Estimates, from a fitted model

# ML-estimated thermal conductivity λ [W m⁻¹ K⁻¹]; ML-estimated shear modulus [GPa]
KLuW$_{2}$S$_{8}$ is 1.68 11.3
Zr0.8Y0.2O1.926 is 2.09 86
ZrAsIr is 5.4 84
CrGeS$_{3}$ is 3.58 25.1
iridium triiodide is 2.01 13.0
Sn$_{2}$Cd$_{4}$CaP$_{6}$ is 1.60 30.0
NiScP is 6.8 91
CdTe$_{3}$ is 0.65 13.5
K3SnBr3F22 is 0.86 8.1
PrNiGe is 5.8 35.0
BiYb$_{6}$AsSe$_{12}$ is 0.69 24.5
Cu$_{3}$NbS$_{3.5}$Se$_{0.5}$ is 2.84 26.5
Pb$_{2.58}$Al$_{0.1875}$Mn$_{0.0625}$O$_{4}$ is 1.17 24.6
Al$_{0.95}$In$_{0.05}$As is 26.5 41.1
MgY$_{2}$Ge$_{2}$ is 13.3 58
Ag$_{3}$In$_{5}$ZnTe$_{10}$ is 1.03 15.3